Estimates, from a fitted model

ML-estimated energy gap [eV]
B$_{2}$Te$_{3}$, 1.58
Fe$_{2}$KNdO$_{5}$, 1.89
orthorhombic Cs$_{2}$P$_{2}$S$_{6}$ (Immm, orthorhombic), 3.03
BCl$_{20}$Cs$_{3}$Hf$_{7}$, 1.68
Cd0.5Hg0.09S0.5Se0.91, 1.85
SrGe0.9Zn0.1GaN3, 3.08
CaHfO$_{0.4}$S$_{2.6}$, 2.54
In$_{1.4}$Ga$_{0.6}$HgSe$_{4}$, 1.62
As$_{4}$Bi$_{3}$O$_{14}$, 3.55
ClCuF, 2.60
FeO$_{8}$RbTe$_{3}$, 2.55
CdGa$_{4}$Se$_{7}$, 2.50
Cu$_{3}$Mo$_{2}$S$_{9}$, 1.65
CaIr(PO4)2, 1.75
H$_{6}$PtRb$_{2}$, 4.40
Bi$_{4}$K$_{2}$MnSe$_{11}$Yb$_{2}$, 0.58
trigonal H$_{2}$Mg$_{2}$O$_{7}$Si$_{2}$ (P$\bar{3}$1m, trigonal), 7.74
KTa3(SeO6)2, 3.98
Sc0.2Y0.8N, 1.52
Bi$_{2}$Te$_{1.8477}$O$_{1.1363}$I$_{0.0047}$Cl$_{0.0003}$, 0.34
As$_{0.4}$P$_{0.6}$, 0.21
Be$_{0.29}$Zn$_{0.71}$O, 4.13
Nd$_{4}$O$_{12}$Pt$_{3}$, 1.78
As$_{6}$KO$_{16}$S$_{2}$Ta, 3.65
CdKLaSe$_{3}$, 2.61
TmTa$_{0.97}$Nb$_{0.03}$O$_{4}$, 4.94
I$_{4}$O$_{13}$Sb$_{2}$, 3.20
tetragonal ordered Zn$_{0.25}$Cd$_{0.75}$Se (I$\bar{4}$2m, tetragonal), 1.82
Ag$_{2}$BaS$_{4}$Si, 2.40
Cs$_{2}$Te$_{0.9}$Cl$_{0.1}$Br$_{6}$, 2.16
O$_{11}$PbV$_{2}$W$_{2}$, 1.91
As$_{4}$CdGa$_{4}$Se, 1.29